Machine-learning estimates, not calculations

hafnium dioxide (Pca2_1, #29), (F(O)–K(Hf)) defect complex by estimated HSE06 -> Eb for F(O)[+] + K(Hf)[3-] -> (F(O)–K(Hf))[2-] (positive if bound) 1.28 eV
hexagonal gallium(III) nitride, (Hf(Ga)–F(i)) defect complex by surrogate HSE06 -> Eb for Hf(Ga)[+] + F(i)[0] -> (Hf(Ga)–F(i))[+] (positive if bound) 0.58 eV
tetragonal strontium titanium oxide, (B(Sr)–La(Ti)) defect complex by ML-estimated HSE06 -> Eb for B(Sr)[+] + La(Ti)[0] -> (B(Sr)–La(Ti))[+] (positive if bound) 0.88 eV
quartz (silicon dioxide) (P3_221, #154), (As(Si)–B(Si)) defect complex by ML-predicted HSE06 -> Eb for As(Si)[+] + B(Si)[-] -> (As(Si)–B(Si))[0] (positive if bound) 1.44 eV